Machine-learning estimates, not calculations

We ran ML-predicted r²SCAN+rVV10 on R-3m B6P(0001) on 6H SiC(0001)B and found that its ideal work of separation (W_sep) is 5.26 J/m².